Approximate values: calculated results with some random noise added.

In the approximate hybrid DFT (HSE06) description of the vacancy–H complex (Va_C–H_i) in 3C-carborundum, the binding energy Eb for neutral defects (energy cost of separating the pair) is 2.59 eV.
In the case of Sb replacing As at the interface between In0.25Ga0.75As and the GaAs(001) substrate (areal density 1.56 × 10¹⁴ cm⁻²), the band offset shift (In0.25Ga0.75As − GaAs) from approximate hybrid DFT (HSE06) is -0.02 eV.
Approximate hybrid DFT (HSE06) | the Mg–vacancy complex (Mg_Ga–Va_Ga) in gallium monophosphide (remark: Mg_Ga–v_Ga(-1) can rearrange into a lower defect; Mg_Ga–v_Ga can rearrange into a lower defect) | (-/2-) level's depth below the conduction band minimum | about 1.09 eV
In the case of the C–Y complex (C_O–Y_Zr) in ordered Hf0.5Zr0.5O2 (Pc, alloy with ordered site occupancy) (remark: the host may rearrange around C_O–Y_Zr(+3)), the (3+/2+) level relative to the valence band maximum from approximate PBE0 is about 3.6 eV.
If you need the binding energy Eb for (N_O-Sc_Hf)^•• from N_O^••• + Sc_Hf′ (energy cost of separating the pair) for the N–Sc complex (N_O–Sc_Hf) in polar orthorhombic hafnium(IV) oxide (Pca21), approximate DFT (r2SCAN) gives about 0.74 eV.
Note that the approximate r2SCAN+rVV10 with HSE06 band edges valence band offset ΔEv (positive if lower in PtTe2) for monolayer PtTe2 stacked on monolayer MoSTe (remark: this method failed a lab check: barrier for holes) is -0.83 eV.
For Ti on Hf's site in HfZrO4 (Pc, an ordered alloy) (remark: the host may rearrange around Ti_Hf(+2)), we find the approximate PBE0 (2+/+) level relative to the valence band maximum to be 0.6 eV.
Using approximate r2SCAN+rVV10 with HSE06 band edges, we find that the valence band offset ΔEv (positive if lower in InVO4) for cubic CaF2(111) on orthorhombic InVO4(010) is -1.35 eV.
